Properties predicted by machine learning for possibly hypothetical materials (not simulated directly):

compound, space group, case, functional, remark, result
BO2, "Pnma, #62", (1 1 1) surface plane, ML-r2SCAN, -, ionisation energy 8.53 eV
PbHfF6, Cmme, -, ML-r2SCAN and HSE06, -, static relative permittivity 18.7
FeNi31O32, "Pm-3m, #221", -, ML-HSE06, -, predicted band gap E_g 3.16 eV
Sr3C3Te, Cm, -, ML-r2SCAN, -, effective mass of electrons 0.94 mₑ
Al2MnSSe3, "P1, #1", -, ML-r2SCAN+rVV10, -, hole effective mass 3.14 mₑ
NaAlO2, Pna21, "(100) surface, from the bulk band edges", ML-HSE06, -, ionisation energy 7.24 eV
interface of InxGa1−xN (x = 0.25) with InxAl1−xN (x = 0.0625) (substrate: In0.1875Ga0.8125N(10−10)), -, -, ML-HSE06 + spin-orbit coupling, this method failed a lab check, conduction band lineup (In0.0625Al0.9375N measured from In0.25Ga0.75N) 1.34 eV
Y2Se3, Ima2, "(110) surface, from the bulk band edges", ML-HSE06, -, ionisation energy 6.01 eV
a-Si0.53Zr0.29Al0.18O1.91, -, -, ML-r2SCAN+rVV10, a learned potential made the glass, density ρ 3.23 g/cm3
bilayer Mg2Fe2Se5, -, -, ML-r2SCAN+rVV10, this method failed a lab check, work of separation W_sep 0.299 J m-2
Y3Mg4In7Sn4N18, P3, -, ML-HSE06, -, predicted band gap E_g 1.52 eV
PdPt2Sc3, "P-3m1, #164", (0001) surface plane, ML-r2SCAN, -, surface energy γ 1.37 J m-2
AgAuCaMg, "F-43m, #216", -, ML-r2SCAN, -, predicted band gap E_g 0.00 eV
FeNi (101)/MoO3 (100) junction, -, -, ML-r2SCAN+rVV10, this method failed a lab check, W_sep 1.58 J m-2
Nb5N6 (10-10)/Ba2ZnN2 (001), -, -, ML-r2SCAN+rVV10 with HSE06 band edges, this method failed a lab check, E_c − E_F at the interface 0.09 eV
PdWTe4, P63/mmc, -, ML-r2SCAN+rVV10, -, predicted band gap E_g 0.00 eV
Rh2P on Ge (110), -, -, ML-r2SCAN, -, interfacial energy per unit area (γ_int) 0.69 J m-2
O3PbTi, "P4mm, #99", Bi substituting for Pb (BiPb), ML-r2SCAN with HSE06 band edges, further charges may be stable, (+/0) charge transition level above the VBM 2.81 eV
"amorphous silicon magnesium yttrium oxynitride (Mg/(Si+Mg+Y) = 0.3, Y/(Si+Mg+Y) = 0.11, N/(N+O) = 0.5)", -, -, ML-r2SCAN, a learned potential made the glass, static relative permittivity ε_r 10.0
CN2Sr, "R-3m, #166", S substituting for N (SN), ML-r2SCAN with HSE06 band edges, further charges may be stable, (+/0) charge transition level above the VBM 2.58 eV
LaGaO3 (110)/NaBr (100) junction, -, -, ML-r2SCAN+rVV10, this method failed a lab check, W_sep 0.54 J m-2
AlV2, "Fmmm, #69", (1 0 2) surface plane, ML-r2SCAN, -, WF 4.21 eV
LaO4Ta, "P2/c, #13", antisite Ta on the La sublattice (TaLa), ML-DD-RSH-CAM, further charges may be stable, (+/0) charge transition level above the VBM 5.52 eV
amorphous Zn48Ga32Si11Sn9 oxide, -, -, ML-r2SCAN, a learned potential made the glass, static relative permittivity ε_r 11.5